# Output of a DFT surrogate for possibly hypothetical materials (not first-principles results)

[ML-r2SCAN+rVV10] CaLaY2AgBi2Se8 [I4/mmm]: predicted E_g = 0.00 eV
[ML-r2SCAN meta-GGA] BHPdPt4Au3 [#123]: formation energy per atom = -0.07 eV per atom
[ML-HSE06 + spin-orbit coupling] InAs0.0625P0.9375/AlAs0.375Sb0.625 interface, coherently strained to (110)-oriented InP (remark: this method failed a lab check): barrier height for electrons going from InAs0.0625P0.9375 to AlAs0.375Sb0.625 = 0.53 eV
[an ML model of the study of a defect (r2SCAN+rVV10, against HSE06's band edges)] Sn2Te5 [#12], interstitial hydrogen atom (H_i) (remark: further charges may be stable): defect formation energy (DFE) with E_F at the center of the band gap, under defect-favoring growth conditions = 1.35 eV
[ML-r2SCAN+U] K2Ga2O(BO3)2 [P321]: compression modulus = 61 GPa
[ML-r2SCAN meta-GGA] Zn3BeS4 [#155], (10-10) face: surface energy = 0.49 J/m²
[ML-r2SCAN+rVV10 with HSE06 band edges] Fd-3m ZrW2(100) on P-3m1 CaMg2N2(0001) (remark: this method failed a lab check): barrier height Φ_Bn = 1.26 eV
[ML-r2SCAN+rVV10 and HSE06] C3I10Mn2N2Bi2 [#36]: high-frequency dielectric constant ε_∞ = 4.80
[ML-r2SCAN+rVV10 with HSE06 band edges] hexagonal CdSe(10-10) grown on hexagonal InGaO3(0001): barrier height for holes going from CdSe to InGaO3 = 2.11 eV
[ML-DD-RSH-CAM] CuP2Se [#61], iodine-on-selenium substitution (ISe) (remark: further charges may be stable): (0/+) thermodynamic transition level above the valence band edge = 0.63 eV
[ML-HSE06 + spin-orbit coupling] In0.1875Al0.0625Ga0.75As/In0.3125Al0.6875As0.1875P0.8125 interface, coherently strained to (001)-oriented GaAs (remark: this method failed a lab check): barrier height for holes going from In0.1875Al0.0625Ga0.75As to In0.3125Al0.6875As0.1875P0.8125 = 0.76 eV
[ML-r2SCAN with HSE06 band edges] CsBr2F7 [P21/c], F vacancy (remark: further charges may be stable): (0/+) thermodynamic transition level above the valence band edge = 2.06 eV